Estimated by a model fitted to DFT

compound  space group  case  theory  result
4H-SiC  -  Mn_i interstitial beside Ti in place of one Si atom  ML-estimated HSE06  energy lowering upon pairing, Ti_Si(0) + Mn_i(+1) → Ti_Si–Mn_i(+1) 0.79 eV
α-quartz SiO2  -  hydrogen interstitial next to a sodium interstitial  ML-estimated HSE06  neutral-state association energy 4.47 eV
wurtzite GaN  -  complex of Hf on the Ga sublattice and the S-on-N substitution at nearest-neighbour separation  ML-predicted HSE06  binding energy with pair and constituents neutral -0.75 eV
silicon  -  S_Si-Mn_i pair  ML-estimated HSE06  energy released by the reaction S_Si(+1) + Mn_i(+1) → S_Si–Mn_i(+2) 0.78 eV
β-Ga2O3  -  Mo on Ga's site next to S on O's site  ML-predicted HSE06  binding energy for E_F pinned at mid-gap -0.03 eV
zinc-blende BAs  -  S substituting for As and the Mn-on-B substitution side by side  ML-predicted HSE06  binding energy of the complex formed via Mn_B(0) + S_As(-1) → Mn_B–S_As(-1) 0.98 eV
germanium  -  Na_i defect and Te occupying one Ge site side by side  ML-HSE06  binding energy (positive if they attract) (between neutral defects) 0.13 eV
polar orthorhombic HfO2  Pca21  nearest-neighbor pair of an extra, interstitial iron atom and carbon at an oxygen site  ML-predicted HSE06  association energy for C_O(+4) + Fe_i(+2) → C_O–Fe_i(+6) -0.23 eV
rhombohedral LaAlO3  -  Sn on the Al site paired with a Cu interstitial  ML-estimated HSE06  charge-conserving binding energy for Sn_Al(+1) + Cu_i(-1) → Sn_Al–Cu_i(0) 0.65 eV
HfZrO4  Pc  In on Zr's site next to S on O's site, an ordered alloy  ML-HSE06  charge-conserving binding energy for In_Zr(-1) + S_O(+2) → In_Zr–S_O(+1) 0.8 eV
ZrSiO4  I41/amd  nearest-neighbor pair of Sc at a Si site and an Al_Zr substitution  estimated HSE06  neutral binding energy 1.31 eV
rock-salt MgO  -  complex of Mn at a Mg site and interstitial Mn  surrogate HSE06  binding energy (positive if they attract) (Mn_Mg(+1) + Mn_i(+2) → Mn_Mg–Mn_i(+3)) 0.09 eV
wurtzite ZnO  -  nearest-neighbor pair of a Ni atom at an interstitial site and a F interstitial  ML-predicted HSE06  pair binding energy (F_i(-1) + Ni_i(+1) → F_i–Ni_i(0)) 0.8 eV
alpha-Al2O3  -  Be on Al's site next to Ta on Al's site  ML-predicted HSE06  binding energy (positive if they attract) (between neutral defects) 5.53 eV
wurtzite AlN  P63mc  B_Al substitutional defect directly beside an extra C atom between lattice sites  ML-HSE06  neutral complex dissociation energy 1.86 eV
bulk 2H-MoS2  -  substitutional Zr on the Mo site next to substitutional Zr on the Mo site  ML-predicted HSE06  binding energy (attraction positive) for Zr_Mo(-2) + Zr_Mo(-2) + h⁺ → Zr_Mo–Zr_Mo(-3) -0.88 eV
litharge-type SnO  -  In_Sn-Mo_Sn pair  ML-estimated HSE06  binding energy (positive if they attract) (Fermi level at the valence band's top) 0.48 eV
β-Si3N4  -  1NN complex of the Ta_Si substitutional defect with the Zr-on-Si substitution  surrogate HSE06  binding energy (attraction positive) for Ta_Si(0) + Zr_Si(0) → Ta_Si–Zr_Si(0) 0.64 eV
zinc-blende Si0.5Ge0.5  -  interstitial germanium next to vanadium at an interstitial site, an ordered alloy  ML-HSE06 hybrid DFT  binding energy (positive if they attract) (between neutral defects) 1.13 eV
alpha-quartz GeO2  P3121  Ge substituting for O and Nb occupying one Ge site side by side  ML-HSE06  fixed-charge binding energy (q = +3) -0.51 eV
zinc-blende GaAs  -  As occupying one Ga site in the first coordination shell of Al on the Ga sublattice  ML-HSE06  fixed-charge binding energy (q = +2) -0.01 eV
zinc-blende ZnS  -  extra H atom between lattice sites and interstitial Cu side by side  ML-predicted HSE06  E_B (neutral) 2.58 eV
rutile SnO2  P42/mnm  Ca_Sn-Ta_Sn pair  ML-estimated HSE06  pair binding energy for a Fermi level at mid-gap 1.3 eV
2H-WSe2  -  Mg on the W sublattice in the first coordination shell of one P atom in place of a host Se atom  ML-predicted HSE06  binding energy (positive if they attract) (between neutral defects) 0.76 eV